Machine-learning estimates, not calculations

Task: estimate the ML-HSE06 result for O on Hf's site next to interstitial Cu in monoclinic HfO2.
Answer: energy gain upon O_Hf(-2) + Cu_i(+1) → O_Hf–Cu_i(-1) 2.37 eV

Task: estimate the ML-estimated HSE06 result for the nearest-neighbour pair of a single H interstitial and substitutional Au on the Si site in 4H-SiC.
Answer: binding energy (positive if they attract) (between neutral defects) 3.22 eV

Task: estimate the surrogate HSE06 result for the As_Si-Cu_i complex in low quartz (SiO2).
Answer: association energy for As_Si(+1) + Cu_i(+2) → As_Si–Cu_i(+3) -2.2 eV

Task: estimate the ML-HSE06 result for Li at a site normally held by Al as a nearest neighbour of interstitial Na in alpha-Al2O3.
Answer: binding energy for all-neutral constituents 7.92 eV

Q: What does estimated HSE06 give for Se on Si's site next to interstitial Co in diamond cubic Si (space group Fd-3m)?
A: The binding energy (positive if they attract) (Se_Si(+1) + Co_i(+1) → Se_Si–Co_i(+2)) is -0.22 eV.

Q: What does surrogate HSE06 give for the nearest-neighbour pair of one Na atom in an interstitial position and Cl at a site normally held by O in monoclinic ZrO2?
A: The association energy for Cl_O(-1) + Na_i(+1) → Cl_O–Na_i(0) is 0.54 eV.